Estimated by a model fitted to DFT

At the ML-predicted HSE06 level, O_i migration in 4H-silicon carbide (+2 charge state) shows a migration barrier of 2.88 eV.